Estimates, from a fitted model

Columns: ML-estimated optical dielectric constant; ML-estimated energy gap [electron-volts]; ML-estimated enthalpy of formation [eV/atom]; ML-estimated melting temperature T_m [K]; ML-estimated characteristic Debye temperature [K]
ZnBi0.1Sb1.9S4 is 9 1.66 -0.46 867 210
Ta2S2O9 is 3.6 4.21 -2.2 1075 310
Na5ReN4 is 3.9 2.34 -0.39 1037 340
K3Sr2CdHg3Sb5 is 12 0.35 -0.55 964 160
Na0.81Li0.19Cl is 2.4 8.32 -2.1 933 320
S8SiV4 is 11 0.47 -1.1 1634 400
Tb6BeNi3Ir3O19 is 6.2 0.63 -2.5 1786 380
Y(AlO2)3 is 3.2 7.12 -3.6 2138 750